amorphous Si0.92W0.08O1.11N0.65 | ML-r2SCAN+rVV10 (remark: a learned potential made the glass) | ΔE_form: -2.10 eV/atom